ML estimates (not calculations).

With ML-r²SCAN, we obtain for Zr5Ta5Nb16Al2 [I422, no. 97] a shear modulus of 34.7 GPa. With ML-r2SCAN+U, we obtain for Ca3YCr3SeO13 [P21/c] a shear modulus of 55 GPa.